Values estimated by a neural network for real and hypothetical materials

Pd₃NaSi₂ (space group Imma) by ML-DFT (r2SCAN) -> bulk elastic modulus 121 GPa
Zn₃Ca₇F₂₀ (space group Pmn2₁) by ML-DFT (r2SCAN) -> bulk elastic modulus 82 GPa
Ir2Rh2Ga3Ge (space group P3m1) by ML-DFT (r2SCAN) -> bulk elastic modulus 202 GPa
Ta2MnFeSi2 (space group Pmc21) by ML-DFT (r2SCAN) -> bulk elastic modulus 194 GPa
Rh₁₂In₈AlHf₃ (space group P6₃mc) by ML-DFT (r2SCAN) -> bulk elastic modulus 169 GPa
Cu₁₈Zn₃Al₃Sc₂Y₂ (space group P6̄2m) by ML-DFT (r2SCAN) -> bulk elastic modulus 118 GPa
Ir3SnO7 (space group P-1) by ML-DFT (r2SCAN) -> bulk elastic modulus 231 GPa
LiSi₃Pd₂C₆ (space group Pmm2) by ML-r²SCAN+rVV10 -> bulk elastic modulus 170 GPa